Neural-network predictions for real and hypothetical materials:

Pd<sub>9</sub>PtAl<sub>2</sub> (P4/mmm) | ML-r2SCAN meta-GGA | visible light transmission (VLT) through a 10 nm film: 23.2 %
BaHf(AsO<sub>4</sub>)<sub>2</sub> (P-3) | ML-r2SCAN meta-GGA | c-axis hole effective mass: 4.2 mₑ
HgSbAs (Imm2) | ML-r2SCAN+rVV10 | v<sub>F</sub>,rms: 8.9 ×10⁵ m/s
O<sub>2</sub>Cr<sub>5</sub>Mo<sub>4</sub> (Pm) | ML-r2SCAN meta-GGA | bulk modulus of elasticity: 159 GPa
barium titanium oxide (C222<sub>1</sub>), K substitutional on Ba (KBa), in the growth limit that most favours this defect | ML-r2SCAN with HSE06 band edges (remark: further charges may be stable) | formation energy in the +1 charge state with the Fermi level at the valence band maximum: 1.06 eV
ordered Zn<sub>0.8</sub>Cd<sub>0.2</sub>S (I-4m2) | ML-r2SCAN+rVV10 | estimated minimum direct band gap: 2.28 eV
CaGeN2 (Pna21), N vacancy, in the growth that favours it most | ML-r2SCAN with HSE06 band edges (remark: further charges may be stable) | formation energy in the 0 charge state with the Fermi level at the valence band maximum: 2.08 eV
Ba4SrMg5 (P4/mmm) | ML-r2SCAN meta-GGA | width of the photon-energy range with hyperbolic dispersion: 0.000 eV
Sc6RhGe (Amm2) | ML-r2SCAN+rVV10 | Poisson's ratio ν: 0.319
ZrSnMo<sub>7</sub>PtSe<sub>14</sub> (R3m) | ML-r2SCAN+rVV10 and r2SCAN | maximum thickness-shear electromechanical coupling coefficient k²: 1.4 %
Ca3IrGe3Si2 (P-62m) | ML-r2SCAN meta-GGA | C<sub>11</sub>: 136 GPa
CuNdWO6 (P42nm) | ML-r2SCAN meta-GGA (remark: 4f moments left out) | Θ<sub>CW</sub>: -252 K
Zn<sub>3</sub>Cd<sub>18</sub>Cu<sub>2</sub>Hg<sub>12</sub>Sb<sub>5</sub> (I4mm) | ML-r2SCAN meta-GGA | ε<sub>2</sub> at 633 nm: 29.5
Sr<sub>2</sub>Rh<sub>4</sub>Bi<sub>3</sub>Cr (C2/m) | ML-r2SCAN meta-GGA | d ln M/d ln V: 0.47
Sr<sub>3</sub>Cu<sub>4</sub>Al<sub>2</sub> (C2/m) | ML-r2SCAN meta-GGA | unscreened free-electron (Drude) plasma energy: 3.53 eV
BaYbFe<sub>2</sub>Co<sub>4</sub>Ge<sub>2</sub>O<sub>13</sub> (P2<sub>1</sub>/c) | ML-r2SCAN+U | energy separation to the next conduction band of the same spin: 0.01 eV